formula, symmetry, case, functional, remark, result
amorphous Si27In17Te56, -, -, ML-DFT (r2SCAN), a learned potential made the glass, static relative permittivity 14.7
Tl2CaHgF6, P-1, -, ML-DFT (r2SCAN), without LO-TO splitting, highest Γ-point phonon frequency 439 1/cm
Hf6NiAl2, P-62m, "neutral Al vacancy (VAl), Al-rich regime", ML-DFT (r2SCAN), -, formation enthalpy 3.21 eV
Li5In3Co6Ni2, P-31c, (10-12) surface, ML-DFT (r2SCAN), -, workfunction 3.48 eV
La5Rh2Pt2, Cmce, -, "ML-r2SCAN, from the Fermi surface", -, average Drude plasma frequency 2.29 eV
amorphous Fe0.81B0.11Ta0.08, -, -, ML-DFT (r2SCAN), a learned potential made the glass, ΔE_form 0.09 eV per atom
crystalline Ag3Tl gate on a-ZrO2, -, -, ML-DFT (r2SCAN), a learned potential made the glass; this method failed a lab check, effective workfunction Φ_eff 4.12 eV
Pb5Ti6GeO18, P4mm, "neutral O vacancy (VO), O-rich regime", ML-DFT (r2SCAN), -, formation enthalpy 4.66 eV
PbScO2F, P-1, Sc interstitial (Sc_{i}), ML-r2SCAN with HSE06 band edges, further charges may be stable, ε(0/1+) − Ev 3.46 eV
Ba3Al4O9, P-1, "Ca substituting for O (CaO), Δμ at the growth limit of lowest defect ΔHf", ML-r2SCAN with HSE06 band edges, further charges may be stable, formation energy with the Fermi level at midgap 0.83 eV
amorphous Si0.41Mg0.38Ta0.21O1.73, -, -, ML-hybrid DFT (HSE06), a learned potential made the glass, estimated electronic band gap taking tail states into account 5.20 eV
PtSb2S4, P4/ncc, -, ML-r2SCAN and r2SCAN+rVV10, -, ε(0) 22.0
"amorphous SiO2/HfO2 with a mixed-oxide dipole layer (50% Sr, 50% Mg)", -, -, ML-DFT (r2SCAN), a learned potential made the glass; this method failed a lab check; the HfO2 is largely crystalline, threshold voltage shift ΔVth -0.830 V
Ba2SnB6O12, P-1, -, ML-DFT (r2SCAN), -, conduction-band effective mass 1.80 m₀
amorphous Hf0.88La0.07Al0.05O1.94, -, -, ML-r2SCAN+rVV10, a learned potential made the glass, ΔE_form -3.72 eV per atom
La(111) on ZnO(10−10) (wurtzite structure), -, -, ML-r2SCAN+rVV10, this method failed a lab check, ideal work of separation (W_sep) 2.34 J/m2
K2Pt(CO3)2·4H2O, P2_1/c, "(10-2) face, from the bulk band edges", ML-hybrid DFT (HSE06), -, ionization energy 6.11 eV
amorphous Ti77La13Nb10 oxide, -, -, ML-DFT (r2SCAN), a learned potential made the glass, static relative permittivity 30.6
PdO2, Pa-3, -, ML-DFT (r2SCAN), -, ΔEf -0.39 eV per atom
Ca5Si3, P6_3/mcm, -, ML-DFT (r2SCAN), -, bulk resistivity at room temperature 154 μΩ cm
Ca3Ga2N4, C2/c, "Sm substituting for Ca (SmCa), Δμ at the growth limit of lowest defect ΔHf", ML-r2SCAN with HSE06 band edges, further charges may be stable, formation energy with the Fermi level at midgap 0.72 eV
CaGa12O19, P6_3mc, at T = 300 K, ML-DFT (r2SCAN), -, isotopically pure lattice thermal conductivity 2.00 W/(m·K)
NaBi3O4At2, Amm2, -, ML-r2SCAN+U and HSE06, -, ε(0) 34.5
hexagonal ZnO(10-10)/tetragonal Cu2HgGeS4(110), -, -, ML-r2SCAN+rVV10 with HSE06 band edges, -, Ev(film) - Ev(substrate) -1.27 eV